CdCoI4 in C2221; ML-r2SCAN+U+rVV10; distance to the next valence band of its spin: 0.01 eV